Estimated by a model fitted to DFT

## rocksalt TiN, vacancy-assisted diffusion of substitutional bismuth on nitrogen sites
ML-DFT (r2SCAN) results
migration barrier: 4.01 eV

## anatase TiO$_{2}$, diffusion of interstitial molybdenum, 4+ charge state
ML-estimated DFT (r2SCAN) results
migration barrier: 1.72 eV

## zincblende GaAs, diffusion of interstitial hafnium, 4+ charge state
ML-estimated DFT (r2SCAN) results
migration barrier: 2.31 eV

## 4H-SiC, vacancy-assisted diffusion of substitutional chromium on silicon sites, neutral charge state
surrogate DFT (r2SCAN) results
migration barrier: 5.35 eV

## wurtzite ZnO, diffusion of interstitial nickel, 1+ charge state
ML-estimated DFT (r2SCAN) results
migration barrier: 0.47 eV

## ZnSe in F-43m, Sn migration by the interstitial mechanism, zinc-blende, charge +4
estimated hybrid DFT (HSE06) results
migration barrier: 1.77 eV

## monoclinic ZrO$_{2}$, diffusion of interstitial nitrogen, 5+ charge state
ML-predicted DFT (r2SCAN) results
migration barrier: 1.66 eV

## corundum Al$_{2}$O$_{3}$, vacancy-assisted diffusion of substitutional nickel on aluminum sites, 2- charge state
estimated hybrid DFT (HSE06) results
migration barrier: 2.42 eV

## YOF in R-3m, Fe migration by the interstitial mechanism, rhombohedral, charge +2
ML-DFT (r2SCAN) results
migration barrier: 2.21 eV